Values estimated by a neural network for materials that may not exist (not simulated directly):

ML-r2SCAN+rVV10 gives P-6m2 WC(10-11) on P63/mmc MoTe2(0001) a shortest interatomic distance across the interface of 2.80 Å.